# Neural-network predictions for materials that may not exist

Sc-Ag-Sn compound Sc6Ag5Sn (Immm, #71) by ML-DFT-r2SCAN -> sunlight absorbed by an opaque piece 47.2 %